ML-r²SCAN predicts that V_S^0 in OsSbS (P2_1/c) (S-rich conditions) has a formation energy of 4.47 eV.